{"compound": "Al2K3P4", "space_group": "Fdd2, #43", "system": "at 300 K", "method": "ML-r2SCAN+U", "percentage contribution of four-phonon processes to the scattering of heat-carrying phonons": 11.2}
{"compound": "Ta2CaK2O7", "space_group": "I4/mmm, #139", "system": "at 300 K", "method": "ML-DFT (r2SCAN)", "percentage contribution of four-phonon processes to the scattering of heat-carrying phonons": 14.2}
{"compound": "SrB2C2", "space_group": "Pnnm, #58", "system": "at 300 K", "method": "ML-DFT (r2SCAN)", "percentage contribution of four-phonon processes to the scattering of heat-carrying phonons": 4.91}
{"compound": "CaSO4", "space_group": "Pnma, #62", "system": "at 300 K", "method": "ML-DFT (r2SCAN)", "percentage contribution of four-phonon processes to the scattering of heat-carrying phonons": 22.0}
{"compound": "Cs2Se", "space_group": "Fm-3m, #225", "system": "at 300 K", "method": "ML-DFT (r2SCAN)", "percentage contribution of four-phonon processes to the scattering of heat-carrying phonons": 18.3}
{"compound": "Nb3Y2CeNa4O16", "space_group": "P-1, #2", "system": "at 300 K", "method": "ML-r2SCAN+U", "percentage contribution of four-phonon processes to the scattering of heat-carrying phonons": 14.9}
{"compound": "Sb2O3", "space_group": "P21/c, #14", "system": "at 300 K", "method": "ML-r2SCAN+rVV10", "percentage contribution of four-phonon processes to the scattering of heat-carrying phonons": 12.4}
{"compound": "ZnMnTi2O6", "space_group": "R3", "system": "at 300 K", "method": "ML-r2SCAN+U", "percentage contribution of four-phonon processes to the scattering of heat-carrying phonons": 9.3}
{"compound": "Sn3Ca2O8", "space_group": "C2/m, #12", "system": "at 300 K", "method": "ML-DFT (r2SCAN)", "percentage contribution of four-phonon processes to the scattering of heat-carrying phonons": 3.16}
{"compound": "CsLa2CuS4", "space_group": "Cmcm", "system": "at 300 K", "method": "ML-r2SCAN+rVV10", "percentage contribution of four-phonon processes to the scattering of heat-carrying phonons": 11.1}
{"compound": "ZrCu2O4", "space_group": "P-1, #2", "system": "at 300 K", "method": "ML-DFT (r2SCAN)", "percentage contribution of four-phonon processes to the scattering of heat-carrying phonons": 7.4}
{"compound": "Li3Sr2TaP4", "space_group": "Pnnm", "system": "at 300 K", "method": "ML-DFT (r2SCAN)", "percentage contribution of four-phonon processes to the scattering of heat-carrying phonons": 5.35}